CaAgCuCl$_4$ (calcium silver copper chloride) (space group C2/m) by ML-r²SCAN => electronic dielectric permittivity ε$_{el}$ (r2SCAN meta-GGA) 3.39
BiTaO$_4$ (bismuth tantalate) (space group I$\bar{4}$m2) by ML-r²SCAN => optical permittivity ε$_{opt}$ 5.17
P$_{18}$H$_{12}$As$_6$O$_4$Zn (space group C2) by ML-r²SCAN and r²SCAN+rVV10 => optical permittivity ε$_{opt}$ 4.77
CaGaAlSe4 (space group I-4) by ML-r²SCAN and HSE06 => optical permittivity ε$_{opt}$ 5.09